These notes report only estimates from a machine-learned model of what the named methods would give, not calculations or measurements. Some random noise has been added.

For a system consisting of an interface holding F at an areal density of 12.0 nm^-2 between Sn(100) and β-silicon nitride-type Si3N4(0001) (remark: this method failed its lab check), the ML-predicted r2SCAN+rVV10 relaxed work of separation (cost per unit area of detaching the film, with the impurity on the more favourable face) is 1.3 J/m².
The value we adopt for the ML-predicted r2SCAN impurity-modified work of separation of the Co(0001)/fluorite-type CaF2(111) interface with 3.9 atoms of Si per square nanometre (remark: not checked against measurements) is about 0.51 J/m².
In the case of an interface holding 1.1e15 O atoms per square centimetre between Cd(0001) and FeSi-type RhSi(001) (remark: this method has passed no lab check, and failed one on pairs that react), the relaxed film-substrate work of separation from ML-predicted r2SCAN+rVV10 is 0.95 J/m2.
The ML-predicted r2SCAN number for the relaxed film-substrate work of separation of Co(0001)/Ta3N5(011) (pseudobrookite structure) with F at 10.7 atoms per nm² between film and substrate (remark: not checked against measurements) is about 1.1 J/m².
Using ML-predicted r2SCAN+rVV10, we find that the interfacial work of separation for β-YF3-type YF3(010) covered first with 10.8 H atoms per square nanometre and then with TiAl(101) (remark: this method failed a lab check: a work of adhesion's change between two substrates) is 0.4 J/m2.
Evaluating the relaxed separation work for Pd(111) on cubic perovskite-type KTaO3(110) with an amount of F equivalent to 0.55 ML where the two meet (remark: not checked against measurements) with ML-predicted r2SCAN gives 1.5 J/m2.
The ML-predicted r2SCAN+rVV10 prediction for the work of separation after relaxation of the interface between Ga(010) and CrB-type TaB(111) containing 8.6 F atoms per square nanometre (remark: this method has passed no lab check, and failed one on pairs that react) is about 1.20 J/m².
Our ML-predicted r2SCAN estimate of the impurity-modified work of separation for Pd(111) on olivine-type BeAl2O4(100) with 0.55 ML of C between them (remark: not checked against measurements) is about 0.68 J/m2.
Evaluating the relaxed separation work for the Tl(0001)/TaSi2(10-11) (C40 structure) interface after the addition of 0.43 ML of Zr (remark: not checked against measurements) with ML-predicted r2SCAN gives 1.3 J/m².
The ML-predicted r2SCAN functional places the relaxed separation work for the Ag(111)/rutile-type RuO2(101) junction incorporating Cl at a coverage of 0.85 ML (remark: not checked against measurements) at about 0.70 J/m2.
Q: What is the ML-predicted r2SCAN relaxed separation work (lower of the values for leaving the impurity on the film or on the substrate) for Ir(111) bonded to ZrO2(101) (tetragonal zirconia structure) with Zr at 11.0 atoms per nm² in between (remark: not checked against measurements)? A: about 2.0 J/m².
[ML-predicted r2SCAN] The work of separation (relaxed, with the impurity staying on whichever surface gives the lower energy) for the Pt(001)/fluorite-type SrF2(111) boundary decorated with B at a dose of 1.3e15 cm^-2 (remark: not checked against measurements) is about 0.3 J/m².
For Cu(111) on HfSiO4(100) (zircon structure) with 2.6 atoms of Mn per square nanometre trapped beneath the film (remark: this method failed a lab check: a work of adhesion's change between two substrates), the relaxed separation work (lower of the values for leaving the impurity on the film or on the substrate) expected from ML-predicted r2SCAN+rVV10 is about 1.0 J/m².
ML-predicted r2SCAN relaxed work of separation (cost per unit area of detaching the film, with the impurity on the more favourable face) for the interface between Re(0001) and wurtzite-type ZnO(10-10) containing 6.0 atoms of Cl per square nanometre (remark: not checked against measurements): about 0.3 J/m².
The relaxed work of separation obtained with ML-predicted r2SCAN for Ca(111) on Al-ended 211 MAX-type V2AlC(0001) with 3.2 atoms of S per square nanometre where the two meet (remark: not checked against measurements) is 1.6 J/m².
Here the separation energy per unit area (after relaxation, impurity kept on the side that minimizes the energy) for a layer of NiAl(110) on a substrate of MgF2(100) (rutile structure) with Si impurities at 7.9e14 cm⁻² sandwiched between them (remark: not checked against measurements) is given by ML-predicted r2SCAN as about 0.0 J/m2.
Turning to TiN(001) deposited over F at a coverage of 0.12 ML on CrB-type VB(111) (remark: not checked against measurements), the ML-predicted r2SCAN film-substrate work of separation (including relaxation, with the impurity remaining on the surface where it is more stable) amounts to about 0.8 J/m2.
Within the ML-predicted r2SCAN+rVV10 approximation, the relaxed work of separation (cost per unit area of detaching the film, with the impurity on the more favourable face) for the Ag(001)/Al2O3(0001) (corundum structure) interface with Zr impurities at 4.1e14 cm⁻² (remark: this method failed a lab check: a work of adhesion's change between two substrates) takes the value 2.7 J/m².
